formula; space group; functional; result
Mg2Sc2O5; P-1, no. 2; ML-r2SCAN, quasi-harmonic to first order; α_V/3 at room temperature (r2SCAN) 9 ppm/°C
Si8IrRu3; C2/m, no. 12; ML-r2SCAN, quasi-harmonic to first order; α_V/3 at room temperature (r2SCAN) 7 ppm/°C
orthorhombic Tb2TiO5; -; ML-r2SCAN, quasi-harmonic to first order; α_V/3 at room temperature (r2SCAN) 7 ppm/°C
VMo3P2; Immm, no. 71; ML-r2SCAN+rVV10; average linear thermal expansion coefficient at room temperature 7 ppm/°C
CaMnCoAs2; I-4m2, no. 119; ML-r2SCAN, quasi-harmonic to first order; α_V/3 at room temperature (r2SCAN) 16 ppm/°C
BaRu4Al; F-43m; ML-r2SCAN, quasi-harmonic to first order; α_V/3 at room temperature (r2SCAN) 12 ppm/°C
Sc5Al15Ag4Se32; C2, no. 5; ML-r2SCAN+rVV10; average linear thermal expansion coefficient at room temperature 7 ppm/°C
CuAlS2; I-42d, no. 122; ML-r2SCAN meta-GGA; average linear thermal expansion coefficient at room temperature 8 ppm/°C
Ga2Re2Sn3; I4/mmm; ML-r2SCAN, quasi-harmonic to first order; α_V/3 at room temperature (r2SCAN) 11 ppm/°C
Na2ScTl2InFe2S10; I4/m, no. 87; ML-r2SCAN, quasi-harmonic to first order; α_V/3 at room temperature (r2SCAN) 18 ppm/°C
MnCu2Al3; P4/mmm, no. 123; ML-r2SCAN meta-GGA; average linear thermal expansion coefficient at room temperature 16 ppm/°C
K2SrTaO4F; Cmcm; ML-r2SCAN, quasi-harmonic to first order; α_V/3 at room temperature (r2SCAN) 17 ppm/°C